{"compound": "K2Au2TiTe4", "space_group": "I222", "system": "gold–titanium anti-site defect pair, charge: 0", "method": "ML-r2SCAN+rVV10", "energy cost of swapping two nearby atoms [eV]": 1.52}
{"compound": "FrIn3As2Se2", "space_group": "P-4m2", "method": "ML-r2SCAN", "bulk modulus K [GPa]": 38.5}
{"compound": "Pbcn AlTaO4(010) on Fm-3m Na2O(110), fit 2", "method": "ML-r2SCAN+rVV10 with HSE06 band edges", "valence band offset Ev(AlTaO4) − Ev(Na2O) [eV]": -0.41}
{"compound": "a-(Ga2O3)0.642(In2O3)0.193(HfO2)0.165", "method": "ML-r2SCAN+rVV10", "remark": "a learned potential made the glass", "E_form [eV/atom]": -2.13}
{"compound": "YNi3/AlSb(001) Schottky junction", "method": "ML-r2SCAN", "interfacial energy [J/m²]": 0.07}
{"compound": "ZnB2Se2S2", "space_group": "C2", "system": "(100) face", "method": "ML-r2SCAN", "VBM depth below vacuum [eV]": 5.84}
{"compound": "LaGaTe2", "space_group": "R-3m", "method": "ML-r2SCAN", "high-frequency dielectric constant ε∞ (r2SCAN)": 10.5}
{"compound": "Zn3(AsO4)2", "space_group": "P21/c", "system": "Tl on Zn's site, in the growth that favours it most", "method": "ML-r2SCAN with HSE06 band edges", "remark": "further charges may be stable", "ΔHf (EF = E_VBM + Eg/2) [eV]": 1.18}
{"compound": "amorphous Ta52Si48 oxynitride with 47% N", "method": "ML-r2SCAN+rVV10", "remark": "a learned potential made the glass", "E [GPa]": 135}
{"compound": "CuRuAl2", "space_group": "Cmcm", "system": "(010) surface", "method": "ML-r2SCAN", "E_ads of H2O (r2SCAN) [eV]": -0.50}
{"compound": "TaPd3/BeTe(001) Schottky junction", "method": "ML-r2SCAN", "interfacial energy [J/m²]": 0.88}
{"compound": "Hf5Si3/Si(001) Schottky junction, with segregated Se", "method": "ML-r2SCAN", "interfacial energy [J/m²]": 0.80}
{"compound": "CdSnAsP", "space_group": "I212121", "system": "Al atom occupying a Cd lattice site", "method": "ML-HSE06", "remark": "further charges may be stable", "acceptor level (0/−) above Ev [eV]": 1.13}
{"compound": "BeZr2Zn2O7", "space_group": "P-421m", "method": "ML-r2SCAN", "static k value": 18.8}
{"compound": "La3Ir2In3", "space_group": "C2/m", "system": "(111) face", "method": "ML-PBEsol", "specific surface energy [J/m²]": 0.95}
{"compound": "CaPtBi2", "space_group": "P4/nmm", "method": "ML-r2SCAN+rVV10", "estimated Eg [eV]": 0.00}